ML estimates for possibly hypothetical materials (not simulated directly):

| Formula | Space group | Theory | Remark | Result |
|---|---|---|---|---|
| orthorhombic SnH4 | P2_12_12_1, no. 19 | ML-r2SCAN and r2SCAN+rVV10 | - | static dielectric constant 5.24 |
| amorphous SiO2/HfO2 stack with an oxide layer whose cations are 75% gadolinium and 25% titanium | - | ML-r2SCAN | a learned potential made the glass; this method failed a lab check; the HfO2 is largely crystalline | threshold shift -0.322 V |